Values estimated by a neural network (not simulated directly):

At the ML-r2SCAN+rVV10 level, the Ti(0001)/Li3PO4(110) interface (remark: this method failed a lab check) shows a work of separation W_sep of 1.03 J/m^2.
At the ML-r2SCAN+rVV10 level, the Ga(010)/NbB(111) interface (remark: this method failed a lab check) shows a work of separation W_sep of 2.85 J/m^2.
At the ML-r2SCAN+rVV10 level, the Na(110)/SrSnO3(001) interface (remark: this method failed a lab check) shows a work of separation W_sep of 1.45 J/m^2.
At the ML-r2SCAN+rVV10 level, the Ni(111)/YSi(010) interface (remark: this method failed a lab check) shows a work of separation W_sep of 3.00 J/m^2.
According to ML-r2SCAN+rVV10, the V(110)/CaWO4(001) interface (remark: this method failed a lab check) has a work of separation W_sep of 2.30 J/m^2.
At the ML-r2SCAN+rVV10 level, V(110) on NbC(110) (rock salt structure) (remark: this method failed a lab check) shows a work of separation W_sep of 5.51 J/m^2.
At the ML-r2SCAN+rVV10 level, the NiAl(110)/YF3(111) interface (remark: this method failed a lab check) shows a work of separation W_sep of 0.62 J/m^2.
According to ML-r2SCAN+rVV10, the Cu(001)/La2SiO5(−101) interface (remark: this method failed a lab check) has a work of separation W_sep of 0.99 J/m^2.
At the ML-r2SCAN+rVV10 level, the CuAu(101)/BaWO4(101) interface (remark: this method failed a lab check) shows a work of separation W_sep of 0.49 J/m^2.
According to ML-r2SCAN+rVV10, the Li(110)/TaB(111) interface (remark: this method failed a lab check) has a work of separation W_sep of 2.30 J/m^2.
According to ML-r2SCAN+rVV10, the Pt3Sn(111)/polar orthorhombic hafnia-structured ZrO2(100) interface (remark: this method failed a lab check) has a work of separation W_sep of 1.03 J/m^2.
At the ML-r2SCAN+rVV10 level, the Ir(111)/Ni2B(101) interface (remark: this method failed a lab check) shows a work of separation W_sep of 4.68 J/m^2.
According to ML-r2SCAN+rVV10, the NiAl(110)/rutile-structured GeO2(101) interface (remark: this method failed a lab check) has a work of separation W_sep of 1.93 J/m^2.
At the ML-r2SCAN+rVV10 level, the CoAl(110)/Si-terminated Mo3Si(110) interface (remark: this method failed a lab check) shows a work of separation W_sep of 3.61 J/m^2.
At the ML-r2SCAN+rVV10 level, Fe(110) on V-ended V2AlC(0001) (211 MAX structure) (remark: this method failed a lab check) shows a work of separation W_sep of 5.27 J/m^2.
According to ML-r2SCAN+rVV10, the Rh(001)/TiB(101) interface (remark: this method failed a lab check) has a work of separation W_sep of 5.30 J/m^2.
At the ML-r2SCAN+rVV10 level, the Tl(0001)/B-terminated ReB2(0001) interface (remark: this method failed a lab check) shows a work of separation W_sep of 1.01 J/m^2.
According to ML-r2SCAN+rVV10, Sr(111) on Sr-ended SrHfO3(010) (orthorhombic perovskite structure) (remark: this method failed a lab check) has a work of separation W_sep of 0.86 J/m^2.
At the ML-r2SCAN+rVV10 level, the K(110)/TaSi2(11−21) interface (remark: this method failed a lab check) shows a work of separation W_sep of 0.98 J/m^2.
At the ML-r2SCAN+rVV10 level, the Cu(001)/Ti-terminated Ti3SiC2(0001) interface (remark: this method failed a lab check) shows a work of separation W_sep of 4.23 J/m^2.
According to ML-r2SCAN+rVV10, the Na(110)/zinc blende-structured BN(110) interface (remark: this method failed a lab check) has a work of separation W_sep of 0.53 J/m^2.
At the ML-r2SCAN+rVV10 level, the Au(111)/Ti-terminated CaTiO3(010) interface (remark: this method failed a lab check) shows a work of separation W_sep of 0.81 J/m^2.
According to ML-r2SCAN+rVV10, the Ni(111)/VC(001) interface (remark: this method failed a lab check) has a work of separation W_sep of 3.37 J/m^2.
At the ML-r2SCAN+rVV10 level, the W(110)/VB(101) interface (remark: this method failed a lab check) shows a work of separation W_sep of 5.29 J/m^2.